These calculated values have been blurred a little, so none is exact

{"formula": "hafnium oxide (HfO2)", "sg": "Pca21", "case": "lanthanum on the hafnium site complexed with carbon on the oxygen site (La_Hf–C_O)", "xc": "approximate HSE06 hybrid DFT", "acceptor ionization energy (0/1-) [eV]": 3.25}